ScB12 on GaN(000-1)
functional: ML-r²SCAN
interface energy: 0.70 J/m²